Machine-learning estimates for known or invented materials (not calculations).

According to ML-r²SCAN, the (010) surface plane of MgZn₅Cd₄S₁₀ in Cm has an E_vac − E_VBM of 6.35 eV.

At the ML-r²SCAN with HSE06 band edges level, the point defect V_Ta in thulium tantalate in C2/c (remark: further charges may be stable; 4f levels left out) shows a (0/-) thermodynamic transition level above the valence band edge of 2.04 eV.

At the ML-RPBE level, the (101) surface plane of Ba₆Pt₃Sb in P2₁/m shows a ΔE_H (RPBE) of -0.42 eV.

According to ML-r²SCAN with HSE06 band edges, the point defect Hᵢ in scandium borate in R3̄c (growth conditions giving the lowest defect formation energy) (remark: further charges may be stable) has a formation energy (EF = Eg/2) of 1.38 eV.

At the ML-r²SCAN+rVV10 level, C₁₈H₁₆MnN₅O₄ in P1̄ shows a hole eff. mass of 19.6 m₀.

According to ML-r²SCAN, the (101̄2) surface plane of Ti₆N in P3̄1c has an electron work function of 3.84 eV.

At the ML-r²SCAN+rVV10 with HSE06 band edges level, the point defect V_As in SrSiAsP in I2₁2₁2₁ (remark: further charges may be stable) shows a (+/0) thermodynamic transition level above the valence band edge of 0.75 eV.

At the ML-r²SCAN level, Ca₆Mg₂₈Sc₂Cu₆Ag₅ in P1 shows a plasma frequency of 3.49 eV.